Approximate values: calculated results with some random noise added.

Going by approximate HSE06 + spin-orbit coupling, the change in electron Schottky barrier height for Sb for Si in plane 4 (site 6, with 4 Si as neighbours) at a contact of amorphous Ti0.50Si0.50 on Si, wide sample 6 should be -0.44 eV.
When Mg on B's site next to interstitial H in h-BN (P63/mmc) is treated with approximate r2SCAN, the association energy (energy cost of separating the pair) for Mg_B^{-1} + H_i^{-1} -> (Mg_B–H_i)^{-2} is -0.5 eV.
The approximate r2SCAN value of the activation energy for diffusion (Ea) for W-vacancy-assisted migration of W-site Zn in W is 5.46 eV.
Checked the approximate PBE0 (+1/-2) charge transition level above the VBM for a complex of a Si substitutional on Sc and a missing Sc atom (SiSc–VSc) in C-type Sc2O3 (remark: the host may rearrange around Si_Sc–v_Sc(+1)) and got about 2.61 eV.
The approximate r2SCAN data give the energy to move the dopant from the main interface site to the In site in the third atomic layer of InP for Sn_Ga or Sn_In at the In0.5Ga0.5As/InP(001) interface (areal density 1.43 × 10¹⁴ cm⁻²) as about 0.12 eV.
The value we adopt for the approximate r2SCAN interface segregation energy with respect to a bulk-like site in Al0.25Ga0.75As of O in place of As at the interface of Al0.25Ga0.75As on GaAs(001) (1.56×10¹⁴ per cm²) is 0.0 eV.
The approximate PBE0 number for the (0/-1) charge transition level above the VBM of a complex of a missing Zn atom and the H interstitial (v_Zn–H_i) in O1 Zn1 is about 0.66 eV.
Going by approximate r2SCAN, the [0 0 1] migration barrier for Na_i migration in polar orthorhombic HfO2 (Pca2_1, singly positive) (remark: 2 of the search's elastic bands or relaxations gave no result, which could hide a lower path) should be about 2.4 eV.
